Estimates for ideal, clean interfaces

TmTl(110)/YNi₂(110) was studied in ML-r²SCAN+rVV10, where its work per unit area to separate the interface into two free surfaces equals 2.95 J/m^2.

CdCN₂(011̄2)/ZnP₂(001) was studied in ML-r²SCAN+rVV10, where its work per unit area to separate the interface into two free surfaces equals 0.67 J/m^2.

Within ML-r²SCAN+rVV10, B-terminated aluminium diboride-type MgB₂(101̄4) covered by Al(001) (remark: this method has passed no lab check, and failed one on pairs that react) is found to have a reversible work per unit area to separate the interface into two free surfaces of 1.77 J/m^2.

Pt(100)/TiSi(001) was studied in ML-r²SCAN+rVV10, where its work per unit area to separate the interface into two free surfaces equals 4.88 J/m^2.

YCu₅(101̄0)/Lu(0001) was studied in ML-r²SCAN+rVV10, where its work per unit area to separate the interface into two free surfaces equals 3.23 J/m^2.

Within ML-r²SCAN+rVV10, Fe(110)/AuSn₄(001) is found to have a work per unit area to separate the interface into two free surfaces of 2.56 J/m^2.

BaO₂(001)/SrBi₂Ta₂O₉(100) was studied in ML-r²SCAN+rVV10, where its work per unit area to separate the interface into two free surfaces equals 1.04 J/m^2.

TiB₂(101̄2)/t-HfO₂(100) was studied in ML-r²SCAN+rVV10 (remark: this method failed a lab check: work of separation), where its work per unit area to separate the interface into two free surfaces equals 2.24 J/m^2.

Within ML-r²SCAN+rVV10, ZrNi₃(101̄0)/Cr₅B₃(001) is found to have a work per unit area to separate the interface into two free surfaces of 5.14 J/m^2.

Pt₃Si(101̄)/Ag(111) was studied in ML-r²SCAN+rVV10, where its work per unit area to separate the interface into two free surfaces equals 2.31 J/m^2.

Within ML-r²SCAN+rVV10, I41/amd Sn(100) on R-3m AgScO2(01-12) (remark: this method failed a lab check: work of separation) is found to have a work per unit area to separate the interface into two free surfaces of 0.74 J/m^2.

HoTl(111)/Sr₂TiO₄(001) was studied in ML-r²SCAN+rVV10 (remark: this method failed a lab check: work of separation), where its work per unit area to separate the interface into two free surfaces equals 1.34 J/m^2.

LiCl(100)/BaSe(100) was studied in ML-r²SCAN+rVV10, where its work per unit area to separate the interface into two free surfaces equals 0.31 J/m^2.

Within ML-r²SCAN+rVV10, FeRh(110)/Na(110) is found to have a work per unit area to separate the interface into two free surfaces of 1.37 J/m^2.

V-terminated cubic perovskite-type SrVO₃(001) covered by TiAl(101) was studied in ML-r²SCAN+rVV10 (remark: this method has passed no lab check, and failed one on pairs that react), where its reversible work per unit area to separate the interface into two free surfaces equals 2.54 J/m^2.

Pnnm FeAs2(010) on Pbca HfO2(011) was studied in ML-r²SCAN+rVV10, where its work per unit area to separate the interface into two free surfaces equals 0.67 J/m^2.

Within ML-r²SCAN+rVV10, Im-3m W(111) on P-4m2 AlGaAs2(100) [zincblende (110)] (remark: this method failed a lab check: work of separation) is found to have a work per unit area to separate the interface into two free surfaces of 2.67 J/m^2.

ScPt₃(100)/CeO₂(111) was studied in ML-r²SCAN+rVV10 (remark: this method failed a lab check: work of separation), where its work per unit area to separate the interface into two free surfaces equals 1.94 J/m^2.

Within ML-r²SCAN+rVV10, Cr₂AlC(0001)/TmTl(111) is found to have a work per unit area to separate the interface into two free surfaces of 3 J/m^2.

Within ML-r²SCAN+rVV10, TiSe(101̄0)/ZrC(100) is found to have a work per unit area to separate the interface into two free surfaces of 1.53 J/m^2.

F-43m BN(110) on P42/nmc ZrO2(101) was studied in ML-r²SCAN+rVV10, where its work per unit area to separate the interface into two free surfaces equals 1.37 J/m^2.

SrSn(010)/MgB₂(0001) was studied in ML-r²SCAN+rVV10, where its work per unit area to separate the interface into two free surfaces equals 1.95 J/m^2.

Within ML-r²SCAN+rVV10, Al(111) on Ta2C(01−11) (anti-CdI2 structure) (remark: this method has passed no lab check, and failed one on pairs that react) is found to have a reversible work per unit area to separate the interface into two free surfaces of 3.03 J/m^2.

Ni₃Ge(110)/LiPd(101̄1) was studied in ML-r²SCAN+rVV10, where its work per unit area to separate the interface into two free surfaces equals 3.24 J/m^2.